Estimated by a model fitted to DFT

surrogate r2SCAN+rVV10 predicts that a film of cubic Mo<sub>3</sub>Si(100) on cubic ScN(100) (remark: this method failed a lab check: work of separation) has a work of separation of 2.02 J/m². surrogate r2SCAN+rVV10 gives a film of cubic Ni<sub>3</sub>Si(100) on orthorhombic CuSe<sub>2</sub>(010) a work of separation of 2.57 J/m². surrogate r2SCAN+rVV10 gives a film of tetragonal WO<sub>3</sub>(001) on orthorhombic Na<sub>2</sub>PtO<sub>2</sub>(001) a work of separation of 0.64 J/m². surrogate r2SCAN+rVV10 gives Pnma LaScO3(100) on P-43m Cu3NbS4(110) a work of separation of 0.98 J/m². surrogate r2SCAN+rVV10 predicts that a film of hexagonal ZrB<sub>2</sub>(10-11) on cubic Mg<sub>2</sub>Sn(111) (remark: this method failed a lab check: work of separation) has a work of separation of 1.47 J/m². surrogate r2SCAN+rVV10 predicts that Fm-3m Fe3Si(110) on P4/nmm LaOF(001) (remark: this method failed a lab check: work of separation) has a work of separation of 1.06 J/m². surrogate r2SCAN+rVV10 gives a film of cubic HoTl(100) on cubic TbHg(111) a work of separation of 2.56 J/m². surrogate r2SCAN+rVV10 gives a film of cubic Fe<sub>3</sub>O<sub>4</sub>(110) on cubic ZnSe(110) (remark: this method failed a lab check: work of separation) a work of separation of 0.9 J/m². surrogate r2SCAN+rVV10 predicts that a film of cubic ZrRu(100) on orthorhombic MgB<sub>4</sub>(001) (remark: this method failed a lab check: work of separation) has a work of separation of 4.31 J/m². surrogate r2SCAN+rVV10 predicts that a film of rhombohedral B<sub>6</sub>P(10-11) on cubic AlSb(110) has a work of separation of 1.9 J/m². surrogate r2SCAN+rVV10 predicts that a film of hexagonal BeO(10-10) on tetragonal SrMoO<sub>4</sub>(101) has a work of separation of 0.69 J/m². surrogate r2SCAN+rVV10 gives a film of hexagonal YCu<sub>5</sub>(0001) on cubic ZnTe(100) (remark: this method failed a lab check: work of separation) a work of separation of 1.53 J/m². surrogate r2SCAN+rVV10 predicts that a film of cubic GeTe(111) on rhombohedral TlBiS<sub>2</sub>(0001) has a work of separation of 0.51 J/m². surrogate r2SCAN+rVV10 gives a film of hexagonal FeSn(10-10) on cubic BeTe(110) (remark: this method failed a lab check: work of separation) a work of separation of 0.69 J/m². surrogate r2SCAN+rVV10 predicts that a film of tetragonal Zr<sub>2</sub>Ni(101) on hexagonal Ru(10-10) has a work of separation of 4.99 J/m². surrogate r2SCAN+rVV10 predicts that a film of rhombohedral Ti<sub>5</sub>Al<sub>2</sub>C<sub>3</sub>(0001) on cubic HfW<sub>2</sub>(110) has a work of separation of 4.37 J/m². surrogate r2SCAN+rVV10 predicts that a film of orthorhombic SrSn(111) on cubic Ge(100) (remark: this method failed a lab check: work of separation) has a work of separation of 1.35 J/m². surrogate r2SCAN+rVV10 predicts that a film of tetragonal InGaSb<sub>2</sub>(100) [zincblende (110)] on InSe(0001) (P6<sub>3</sub>/mmc) has a work of separation of 0.18 J/m². surrogate r2SCAN+rVV10 predicts that a film of orthorhombic PtGe(001) on orthorhombic Sr<sub>2</sub>Si(001) (remark: this method failed a lab check: work of separation) has a work of separation of 1.83 J/m². surrogate r2SCAN+rVV10 gives the Pt<sub>3</sub>Sn(111)–CaSnO<sub>3</sub>(001) (orthorhombic perovskite structure) interface (remark: this method failed a lab check: a work of adhesion's change between two substrates) a work of separation of 1.38 J/m². surrogate r2SCAN+rVV10 predicts that R-3m CdCl2(0001) on F-43m GaN(111)B has a work of separation of 0.33 J/m². surrogate r2SCAN+rVV10 gives the Zr(0001)–MgTiO<sub>3</sub>(0001) (ilmenite structure) interface (remark: this method failed a lab check: a work of adhesion's change between two substrates) a work of separation of 1.87 J/m². surrogate r2SCAN+rVV10 predicts that a film of tetragonal PdHg(110) on cubic Nb<sub>3</sub>Pt(111) has a work of separation of 2.98 J/m². surrogate r2SCAN+rVV10 gives a film of hexagonal Li<sub>3</sub>N(11-20) on orthorhombic Cu<sub>2</sub>MgSiS<sub>4</sub>(010) a work of separation of 1.57 J/m².